# ML estimates for real and hypothetical materials (not simulated directly)

[ML-r²SCAN+U] SrFe4O7 in P63/m, neutral Sr vacancy, Sr-rich: change in net magnetisation = 0.1 Bohr magnetons
[ML-r²SCAN+rVV10] CoP₂ (cobalt phosphide) in Pa3̄, neutral Co vacancy, Co-rich: change in net magnetisation = -0.1 Bohr magnetons
[ML-DFT-r2SCAN] Nb-W-Ga compound Nb₄W₂Ga₅ in Ibam, neutral Ga vacancy, Ga-rich: change in net magnetisation = 0.0 Bohr magnetons
[ML-DFT-r2SCAN] Fe3Au4 in I4/mmm, neutral Fe vacancy, Fe-rich: change in net magnetisation = -2.6 Bohr magnetons
[ML-DFT-r2SCAN] Mn-Pt compound Mn₃Pt₅ in Cmmm, neutral Pt vacancy, Pt-rich: change in net magnetisation = 0.2 Bohr magnetons
[ML-DFT-r2SCAN] Ca₂B₂O₅ in I2₁2₁2₁, neutral B vacancy, B-rich: change in net magnetisation = 1.0 Bohr magnetons
[ML-DFT-r2SCAN] Zn2HgTe3 in Fdd2, neutral Te vacancy, Te-rich: change in net magnetisation = 0.0 Bohr magnetons
[ML-r²SCAN+rVV10] Ag₄₇BiS₂₄ (silver bismuth sulfide) in Amm2, neutral Bi vacancy, Bi-rich: change in net magnetisation = 0.0 Bohr magnetons
[ML-DFT-r2SCAN] Ba₂Al₂O₅ (barium aluminum oxide) in Ima2, neutral O vacancy, O-rich: change in net magnetisation = 0.0 Bohr magnetons
[ML-r²SCAN+U] BaSr₂Cr₂O₈ (barium strontium chromium oxide) in C2, neutral Sr vacancy, Sr-rich: change in net magnetisation = -2.7 Bohr magnetons
[ML-DFT-r2SCAN] Ca₄Sc₃In₃O₁₃ (calcium scandium indium oxide) in I4̄3m, neutral Ca vacancy, Ca-rich: change in net magnetisation = 1.1 Bohr magnetons
[ML-DFT-r2SCAN] Bi₂(SO₃)₂(SO₄) in C2/c, neutral S vacancy, S-rich: change in net magnetisation = 0.0 Bohr magnetons
[ML-DFT-r2SCAN] LaPdSi₃ (lanthanum palladium silicide) in I4mm, neutral Si vacancy, Si-rich: change in net magnetisation = 0.0 Bohr magnetons
[ML-DFT-r2SCAN] Mg-Sn compound Mg₇Sn in I4/mmm, neutral Sn vacancy, Sn-rich: change in net magnetisation = 0.0 Bohr magnetons
[ML-DFT-r2SCAN] RaCuSF in P4/nmm, neutral F vacancy, F-rich: change in net magnetisation = 1.0 Bohr magnetons
[ML-DFT-r2SCAN] Rh-Mg compound RhMg₁₃ in C2/m, neutral Mg vacancy, Mg-rich: change in net magnetisation = 0.0 Bohr magnetons